Approximate values from a learned model for possibly hypothetical materials (not first-principles results).

Calculations on single-layer SnO in contact with TaSe2 with ML-r²SCAN+rVV10 with HSE06 band edges (remark: this method failed a lab check) yield an electron barrier height of 3.06 eV. With ML-HSE06 hybrid DFT, we obtain for the F self-interstitial in strontium hexafluorotitanate (SrTiF6) in R-3m (remark: further charges may be stable) a transition level ε(0/-1) measured from the VBM of 2.33 eV. Calculations on Li2S2Sr in P-3m1 with ML-r²SCAN+rVV10 yield an effective mass of holes of 1.08 m_0. Calculations on AsInKNaSb2 in C2/m (temperature: 300) with ML-r²SCAN+rVV10 yield a Tr(κL)/3 of the isotopically pure material at 300 K (BTE, r2SCAN functional) of 0.99 W m-1 K-1. With ML-HSE06 + spin-orbit coupling, we obtain for Ge0.90625Sn0.09375/AlP on AlP(001) (remark: this method failed a lab check) a conduction band offset ΔEc (positive if lower in Ge0.90625Sn0.09375) of -0.20 eV. With ML-r²SCAN+rVV10, we obtain for a tetragonal W5Si3(110)/TiO2(110) (P42/mnm) junction (remark: this method failed a lab check) a separation work of 1.70 J/m2. Calculations on GaPt24Si7 in P-1 with ML-r2SCAN meta-GGA yield an electrical resistivity at 300 K of 45.9 μΩ cm. With ML-r2SCAN meta-GGA, we obtain for In2Pt3Sn in R-3m a bulk modulus B0 of 144 GPa.